Machine-learning estimates, not calculations

## monoclinic HfO2, La–Fe complex (LaHf–FeHf)
estimated hybrid DFT (HSE06) results
E_b (Fe_Hf¹⁺ + La_Hf¹⁻ ⇌ (Fe_Hf-La_Hf)⁰, positive if bound): 0.84 eV

## 2H-WSe2, Li–Si complex (Li_i–Si_W)
ML-predicted hybrid DFT (HSE06) results
E_b (neutral defects, positive if bound): 1.54 eV

## diamond-cubic Ge (Fd-3m), N–Sn complex (N_i–Sn_Ge)
ML-estimated hybrid DFT (HSE06) results
E_b (Sn_Ge⁰ + N_i¹⁺ ⇌ (Sn_Ge-N_i)¹⁺, positive if bound): 0.22 eV

## rutile SnO2 (P42/mnm), B on Sn's site next to N on O's site
ML-hybrid DFT (HSE06) results
E_b (B_Sn⁰ + N_O⁴⁺ ⇌ (B_Sn-N_O)⁴⁺, positive if bound): 3.87 eV

## zincblende Si0.5Ge0.5 (F-43m), O–S complex (O_i–S_Si), ordered alloy structure
ML-estimated hybrid DFT (HSE06) results
E_b (S_Si¹⁺ + O_i⁰ ⇌ (S_Si-O_i)¹⁺, positive if bound): 0.33 eV

## 4H-SiC (P63mc), Co–Pd complex (Co_i–Pd_C)
ML-estimated hybrid DFT (HSE06) results
E_b (Pd_C⁰ + Co_i¹⁺ ⇌ (Pd_C-Co_i)¹⁺, positive if bound): 1.02 eV

## romarchite (SnO), Y–Li complex (YSn–LiSn)
ML-estimated hybrid DFT (HSE06) results
E_b (Li_Sn¹⁻ + Y_Sn¹⁺ ⇌ (Li_Sn-Y_Sn)⁰, positive if bound): 0.33 eV

## ordered Hf0.5Zr0.5O2 (Pc), Ta–C complex (TaZr–CO), ordered alloy structure
ML-hybrid DFT (HSE06) results
E_b (E_F = E_v + E_g/2, positive if bound): 0.06 eV

## bixbyite In2O3, K–Ga complex (K_i–Ga_In)
ML-estimated hybrid DFT (HSE06) results
E_b (neutral defects, positive if bound): 0.26 eV

## alpha-Al2O3 (R-3c), vacancy–Re complex (VO–ReAl)
surrogate hybrid DFT (HSE06) results
E_b (p-type limit, E_F = E_v, positive if bound): -3.06 eV

## monoclinic ZrO2 (P21/c), Cl–Ba complex (ClO–BaZr)
ML-estimated hybrid DFT (HSE06) results
E_b (Ba_Zr⁰ + Cl_O¹⁺ ⇌ (Ba_Zr-Cl_O)¹⁺, positive if bound): 0.87 eV

## β-Si3N4 (P63/m), P–Na complex (PSi–NaSi)
ML-hybrid DFT (HSE06) results
E_b (Na_Si¹⁻ + P_Si¹⁺ ⇌ (Na_Si-P_Si)⁰, positive if bound): 1.4 eV

## α-GaN, Ni–N complex (Ni_i–N_i)
estimated hybrid DFT (HSE06) results
E_b (N_i¹⁻ + Ni_i⁰ ⇌ (N_i-Ni_i)¹⁻, positive if bound): 0.97 eV

## α-quartz SiO2 (P3221), Ga on Si's site next to Sb on Si's site
ML-hybrid DFT (HSE06) results
E_b (Ga_Si⁰ + Sb_Si¹⁺ ⇌ (Ga_Si-Sb_Si)¹⁺, positive if bound): 0.36 eV

## beta-Ga2O3 (C2/m), P–Mg complex (PGa–MgGa)
ML-predicted hybrid DFT (HSE06) results
E_b (neutral defects, positive if bound): 3.41 eV

## diamond cubic Si (Fd-3m), Cr–S complex (Cr_i–S_Si)
ML-hybrid DFT (HSE06) results
E_b (S_Si⁰ + Cr_i¹⁺ ⇌ (S_Si-Cr_i)¹⁺, positive if bound): 1.23 eV